Machine-learned estimates follow: all values approximate what the named method would give, and none is a calculation or measurement. Some random noise has been added.

Note on Tl(0001) on TaC(001) with 6.0 atoms/nm² of hydrogen between them (remark: not checked against measurements): work of adhesion (energy per area to part the interface into relaxed surfaces, leaving the impurity where the energy is lower) with surrogate r²SCAN is 0.95 J m-2.
If you need the relaxed work of adhesion for N-terminated ε-TaN-type TaN(112̄1) coated with NiAl(110), with aluminum at 0.42 monolayer coverage at the boundary (remark: this method has passed no lab check, and failed one on pairs that react), surrogate r²SCAN+rVV10 gives 2.59 J m-2.
With exchange and correlation described by surrogate r²SCAN, the work of separation (relaxed, with the impurity staying on whichever surface gives the lower energy) for Na(110)/N-terminated ε-TaN-type TaN(112̄1) with 2.9 atoms of hydrogen per square nanometre between film and substrate (remark: not checked against measurements) is about 1.15 J m-2.
Modelling the Pt(001)/Li-terminated LiAlO₂(101) interface after the addition of nitrogen at a coverage of 1/3 ML (remark: this method failed a lab check: a work of adhesion's change between two substrates) with surrogate r²SCAN+rVV10, one finds that the separation energy per unit area (after relaxation, impurity kept on the side that minimizes the energy) is about 0.98 J m-2.
The work of separation after relaxation obtained with surrogate r²SCAN+rVV10 for Au(001) on HfGeO₄(001) with 8.5e14 atoms/cm² of carbon where the two meet (remark: this method failed a lab check: a work of adhesion's change between two substrates) is 0.6 J m-2.
Within surrogate r²SCAN+rVV10, the relaxed film-substrate work of separation for Au(001) on baddeleyite-type HfO₂(1̄11) with carbon at a coverage of 1/3 ML trapped beneath the film (remark: this method failed a lab check: a work of adhesion's change between two substrates) comes to 0.6 J m-2.
The surrogate r²SCAN data give the relaxed adhesion energy (work per area to split the interface, minimized over which surface keeps the impurity) for AlF₃(112̄0) coated with Au(111), with 1.2e15 atoms/cm² of chlorine at the boundary (remark: not checked against measurements) as 0.1 J m-2.
If surrogate r²SCAN+rVV10 is used for Ir(111) on CaSnO₃(001) with boron impurities at 9.0e14 cm⁻² between them (remark: this method failed a lab check: a work of adhesion's change between two substrates), the resulting interfacial work of separation is about 3.6 J m-2.
We consider the Tl(0001)/OsB₂(110) interface with fluorine at 1.08 monolayer coverage (remark: this method has passed no lab check, and failed one on pairs that react), for which the surrogate r²SCAN+rVV10 relaxed work of adhesion is about 0.7 J m-2.
At the surrogate r²SCAN level, the relaxed film-substrate work of separation for Al-terminated AlB₂(0001) coated with Cd(0001), with sulfur at a dose of 1.3e15 cm^-2 at the boundary (remark: not checked against measurements) is 0.6 J m-2.
The interfacial work of separation that surrogate r²SCAN assigns to a film of In(101) on B-terminated MgB₂(0001) with an amount of fluorine equivalent to 0.38 ML at the interface (remark: not checked against measurements) is 1.3 J m-2.
